{"formula": "GaIn2P3 (gallium indium phosphide)", "sg": "Cc", "case": "substitutional Si on the Ga site", "xc": "ML-r²SCAN with HSE06 band edges", "remark": "further charges may be stable", "(1+/0) thermodynamic transition level above the valence band edge [eV]": 1.65}
{"formula": "amorphous Zr81Ni19 oxide", "xc": "ML-r²SCAN+rVV10", "remark": "a learned potential made the glass", "Young's modulus (Y) [GPa]": 137}
{"formula": "In0.5625Ga0.4375As/In0.9375Ga0.0625P interface (substrate: GaSb(001))", "xc": "ML-HSE06 with spin–orbit coupling", "remark": "this method failed a lab check", "valence band discontinuity ΔEv (positive if higher in In0.5625Ga0.4375As) [eV]": 0.34}
{"formula": "La3Si/amorphous SiO2", "xc": "ML-r2SCAN", "remark": "a learned potential made the glass", "work of separation W_sep without relaxation [J m-2]": 2.74}
{"formula": "amorphous (ZrO2)0.817(Al2O3)0.075(SiO2)0.108", "xc": "ML-r2SCAN", "remark": "a learned potential made the glass", "static dielectric constant": 19.3}
{"formula": "Fr2ZnSe2", "sg": "Ibam", "xc": "ML-HSE06", "predicted VBM–CBM gap [eV]": 2.85}
{"formula": "La(OH)2F", "sg": "P21/m", "xc": "ML-r²SCAN+rVV10", "B0 [GPa]": 67}
{"formula": "Sc-Ru-Ir-Mg compound ScRuIrMg", "sg": "Pmmm", "xc": "ML-r2SCAN", "plasma frequency ωp [eV]": 6.32}
{"formula": "amorphous Si66Lu27Te7 oxide", "xc": "ML-r2SCAN", "remark": "a learned potential made the glass", "static dielectric constant": 6.89}
{"formula": "Fe-Al-Ru compound Fe3AlRu2", "sg": "P6/mmm", "xc": "ML-r2SCAN", "predicted VBM–CBM gap [eV]": 0.00}
{"formula": "Ge3ZrO8", "sg": "P1", "xc": "ML-r²SCANh", "ΔHf [eV atom⁻¹]": -2.25}
{"formula": "Ga2V3Ru", "sg": "P63/mmc", "xc": "ML-r2SCAN", "G-modulus [GPa]": 71}
{"formula": "amorphous (SiO2)0.8(La2O3)0.111(HfO2)0.089", "xc": "ML-r²SCAN+rVV10", "remark": "a learned potential made the glass", "formation energy E_f [eV atom⁻¹]": -3.20}
{"formula": "Na3Sc2InS6", "sg": "C2/m", "xc": "ML-r²SCAN and r²SCAN+rVV10", "high-frequency dielectric constant": 5.51}
{"formula": "amorphous Si39Sb42Te19 (at.%)", "xc": "ML-r²SCAN with HSE06's shift", "remark": "a learned potential made the glass; this method failed a lab check", "predicted Tauc bandgap Eg [eV]": 0.44}
{"formula": "LaNi2GeAs", "sg": "P4/nmm", "case": "(110) surface plane", "xc": "ML-r2SCAN", "E_vac − EF [eV]": 3.75}
{"formula": "MoTeO6", "sg": "P21", "xc": "ML-r2SCAN", "ΔHf [eV atom⁻¹]": -1.47}
{"formula": "Al2Co8MoRh", "sg": "P4/mbm", "case": "(201) surface", "xc": "ML-r2SCAN", "DFT-r2SCAN adsorption energy of atomic oxygen [eV]": -1.18}
{"formula": "ScAl2", "sg": "Fd-3m", "xc": "ML-r2SCAN", "plasma frequency ωp [eV]": 4.02}
{"formula": "Mn3IrO (manganese iridium oxide)", "sg": "Cmcm", "xc": "ML-r2SCAN", "B0 [GPa]": 137}
{"formula": "Ti-Nb-Ru compound Ti2NbRu", "sg": "P4/mmm", "xc": "ML-r²SCAN, from the Fermi surface", "average plasma frequency [eV]": 5.55}
{"formula": "Y2Ti6Al4Re3Os", "sg": "Cmmm", "xc": "ML-r2SCAN", "predicted VBM–CBM gap [eV]": 0.00}
{"formula": "1L InSe in contact with HfTe2", "xc": "ML-r²SCAN+rVV10 with HSE06 band edges", "remark": "this method failed a lab check", "Schottky barrier Φn [eV]": 0.81}
{"formula": "IrSi on an AlAs(001) substrate", "xc": "ML-r2SCAN", "γ_int [J m-2]": 1.36}
{"formula": "BaMn4Sb12 (barium manganese antimonide)", "sg": "Im-3", "xc": "ML-r²SCAN+rVV10", "predicted VBM–CBM gap [eV]": 0.00}
{"formula": "BaTiO3 (barium titanium oxide)", "sg": "C2/c", "case": "(001) surface plane", "xc": "ML-r2SCAN", "γ_surf [J m-2]": 0.66}
{"formula": "amorphous Hf73Al21Zr6 oxide", "xc": "ML-r2SCAN", "remark": "a learned potential made the glass", "static dielectric constant": 17.5}
{"formula": "amorphous Ge12Se61S27", "xc": "an ML model of a learned potential", "mass density (ρ) [g cm⁻³]": 3.46}
{"formula": "La2RuPdGe2 (lanthanum ruthenium palladium germanide)", "sg": "Fmmm", "case": "(100) surface plane", "xc": "ML-r2SCAN", "DFT-r2SCAN adsorption energy of atomic carbon [eV]": 2.13}
{"formula": "Ba3CdTe4 (barium cadmium telluride)", "sg": "P21", "xc": "ML-r2SCAN", "isotope-pure κph at T = 300 K, averaged over directions (BTE, r2SCAN) [W m-1 K-1]": 0.64}
{"formula": "Sr2Bi2W3SiO16", "sg": "P-4", "case": "N on O's site", "xc": "an ML model of the study of a defect (r²SCAN+rVV10, against HSE06's band edges, with one trapped carrier's self-interaction removed)", "remark": "further charges may be stable", "E_form (mid-gap Fermi level, growth conditions favoring the defect) [eV]": 2.59}
{"formula": "Cd3(BO3)2", "sg": "R-3c", "xc": "ML-r2SCAN", "ε_elec from r2SCAN": 3.57}